# Approximate values from a learned model for materials that may not exist

| compound | symmetry | system | theory | remark | result |
|---|---|---|---|---|---|
| triclinic Mg₃Cd₂O₅ | P-1 | - | ML-r2SCAN+rVV10 | - | estimated electronic band gap 2.02 eV |
| Rh₂Si/AlGaN₂(0001) Schottky junction | - | - | ML-r2SCAN | - | interface energy 1.83 J/m^2 |
| Lu₅Si₃/GaN(000-1) Schottky junction | - | - | ML-r2SCAN with HSE06 band edges | this method failed a lab check | n-type Schottky barrier height 0.39 eV |
| SnSe | Pnma | (100) surface | ML-r2SCAN+rVV10 | - | ionization potential 4.67 eV |
| rhombohedral Ca₂CdTeO₆ | R3 | T/K = 300 | ML-r2SCAN+U | - | lattice thermal conductivity without isotope scattering 4.5 W m⁻¹ K⁻¹ |
| Li2V45PdC24 | Cm | (010) surface | ML-RPBE | - | hydrogen adsorption energy calculated with the RPBE functional -1.01 eV |
| monoclinic TlCuInCl₆ | C2 | - | ML-r2SCAN+rVV10 | - | hole effective mass 4.8 m0 |
| (011)-oriented orthorhombic Cu₆Be₂Ge₃ surface | Ibam | - | ML-r2SCAN | - | electron work function 4.67 eV |
| triclinic Na₃SrB₅O₁₀ | P-1 | oxygen self-interstitial | ML-r2SCAN with HSE06 band edges | further charges may be stable | charge-state transition level (+/0) referenced to the VBM 0.74 eV |
| Ge–Si–As–Se glass (19 at.% Ge, 19 at.% Si, 5 at.% As and 57 at.% Se) | - | - | an ML model of a learned potential | - | ρ 3.77 g/cm3 |
| hexagonal Ba₃HfSe₅ | P6₃/mcm | - | ML-r2SCAN | - | bulk modulus K 42.8 GPa |
| (010)-oriented triclinic Cs₆TlGaSb₄ surface | P-1 | - | ML-r2SCAN+rVV10 | - | ionization potential 2.34 eV |
| In3GaGe10N16 | P1 | - | ML-r2SCAN | - | hole effective mass 2.49 m0 |
| monoclinic Cs₂EuBr₅ | C2/m | - | ML-r2SCAN | - | electron band mass 11.8 m0 |
| Sc3TaRu | C2/m | - | ML-r2SCAN | - | bulk modulus K 95 GPa |
| triclinic LaHf₂ZnB₃O₁₁ | P-1 | - | ML-HSE06 | - | estimated electronic band gap 6.47 eV |